Machine-learning estimates, not calculations

When a complex of a single Fe interstitial and an extra Li atom between lattice sites at nearest-neighbour separation in monoclinic HfO2 in P21/c is calculated with ML-estimated HSE06, the binding energy of the +2 complex is -0.13 eV.

When the nearest-neighbour configuration of an interstitial C atom and the Na interstitial in 4H-SiC is calculated with ML-HSE06, the stabilization energy of the pair in C_i(+1) + Na_i(+1) → C_i–Na_i(+2) is -0.07 eV.

We ran ML-predicted HSE06 on C in place of one O atom paired with an extra, interstitial Na atom in beta-Ga2O3 in C2/m and found that its charge-conserving binding energy for C_O(0) + Na_i(+1) → C_O–Na_i(+1) is 0.05 eV.

When the nearest-neighbour configuration of a single H interstitial and Sb on the Ga sublattice in wurtzite GaN is calculated with ML-predicted HSE06, the binding energy evaluated at the valence band's top is -0.93 eV.